# Surrogate-model predictions for possibly hypothetical materials (not calculations)

| Formula | Symmetry | System | Functional | Energy of adsorption of CO from the D4-corrected HSE06 hybrid functional [eV] |
|---|---|---|---|---|
| monoclinic Mg4Ta6Sc6InGeC9 | Cm | (001) face | an ML model of the study of adsorption in HSE06+D4 (starting from r2SCAN's structures) | -0.8 |